Estimated by a model fitted to DFT

{"compound": "P6/mmm NbB2(0001) on Cmcm Pd3S(001)", "method": "estimated r2SCAN+rVV10", "work of separation [J/m²]": 4.26}
{"compound": "rhombohedral NaLuS₂(101̄4) deposited on sulvanite-type Cu₃VSe₄(110)", "method": "estimated r2SCAN+rVV10", "work of separation [J/m²]": 0.81}